Estimated by a model fitted to DFT

| Crystal | Space group | Case | Method | Remark | Result |
|---|---|---|---|---|---|
| sapphire (Al2O3) | - | complex formed by a tin-on-aluminum substitution and the hydrogen interstitial | ML-DFT-HSE06 | - | E_bind (neutral pair from neutral constituents, isolated defects minus complex) 2.77 eV |
| diamond-cubic Ge | - | complex formed by substitutional magnesium and substitutional nitrogen | ML-estimated DFT-HSE06 | - | E_bind (Mg_Ge²⁻ + N_Ge⁺ → (Mg_Ge–N_Ge)⁻, isolated defects minus complex) 1.89 eV |
| c-Si | - | complex formed by the iron interstitial and the sodium interstitial | ML-predicted DFT-HSE06 | - | E_bind (Fe_i⁰ + Na_i⁺ → (Fe_i–Na_i)⁺, isolated defects minus complex) 0.15 eV |
| baddeleyite-type HfO2 | - | complex formed by a silicon-on-hafnium substitution and the cobalt interstitial | ML-predicted DFT-HSE06 | - | E_bind (Si_Hf²⁻ + Co_i⁰ → (Si_Hf–Co_i)²⁻, isolated defects minus complex) 1.2 eV |
| wurtzite GaN | P63mc | F on N's site next to interstitial Fe | ML-predicted DFT-HSE06 | - | E_bind (F_N²⁺ + Fe_i⁺ → (F_N–Fe_i)³⁺, isolated defects minus complex) -1.05 eV |
| β-Ga2O3 | C2/m | complex formed by a phosphorus-on-oxygen substitution and a titanium-on-gallium substitution | ML-estimated DFT-HSE06 | - | E_bind (P_O⁺ + Ti_Ga⁺ → (P_O–Ti_Ga)²⁺, isolated defects minus complex) -0.36 eV |
| c-In2O3 | - | complex formed by the beryllium interstitial and an oxygen self-interstitial | surrogate DFT-HSE06 | - | E_bind (Fermi level at the host's own trapped hole's level, isolated defects minus complex) -1.06 eV |
| HfSiO4 | I41/amd | complex formed by a fluorine-on-oxygen substitution and a germanium-on-hafnium substitution | estimated DFT-HSE06 | - | E_bind (p-type limit, EF = Ev, isolated defects minus complex) 0.09 eV |
| 4H-SiC | P63mc | complex formed by the beryllium interstitial and the nitrogen interstitial | ML-predicted DFT-HSE06 | shallow levels aren't counted | transition level ε(−/+) measured from the VBM 2.89 eV |
| B1 MgO | - | complex formed by an aluminum-on-magnesium substitution and the chlorine interstitial | ML-predicted DFT-HSE06 | - | E_bind (neutral pair from neutral constituents, isolated defects minus complex) 2.99 eV |
| HfZrO4 | Pc | complex formed by a lanthanum-on-zirconium substitution and the beryllium interstitial, modeled as an ordered alloy | surrogate DFT-HSE06 | - | E_bind (EF = Ev + Eg/2, isolated defects minus complex) 0.5 eV |
| wurtzite AlN | P63mc | As on N's site next to S on N's site | estimated DFT-HSE06 | - | E_bind (neutral pair from neutral constituents, isolated defects minus complex) 0.08 eV |